Estimates for ideal, clean interfaces

NaH (100) [Fm-3m]/AlGaN2 (100) [Pmc21] [wurtzite (11-20)] interface by estimated r²SCAN+rVV10 → work per unit area to separate the interface into two free surfaces 0.87 J m-2
In (001) [I4/mmm]/PtIn2 (111) [Fm-3m] interface by estimated r²SCAN+rVV10 → work per unit area to separate the interface into two free surfaces 1.28 J m-2
YMg (100) [Pm-3m]/Cd (10-11) [P63/mmc] interface by estimated r²SCAN+rVV10 → work per unit area to separate the interface into two free surfaces 2.23 J m-2
Cs2SnCl6 (111) [Fm-3m]/CaZn2P2 (0001) [P-3m1] interface by estimated r²SCAN+rVV10 → work per unit area to separate the interface into two free surfaces 0.28 J m-2
P63/mcm Sc5Ge3(10-10) on Immm CsS(011) by estimated r²SCAN+rVV10 (remark: this method failed a lab check: work of separation) → work per unit area to separate the interface into two free surfaces 1.8 J m-2
Fe (110) [Im-3m]/BaZnOS (011) [Cmcm] interface by estimated r²SCAN+rVV10 (remark: this method failed a lab check: work of separation) → work per unit area to separate the interface into two free surfaces 1.42 J m-2
Pm-3m SrTl(110) on I4/mmm Pt2Si(100) by estimated r²SCAN+rVV10 → work per unit area to separate the interface into two free surfaces 2.7 J m-2
Rh (111) [Fm-3m]/K3P (10-10) [P63/mmc] interface by estimated r²SCAN+rVV10 (remark: this method failed a lab check: work of separation) → work per unit area to separate the interface into two free surfaces 0.76 J m-2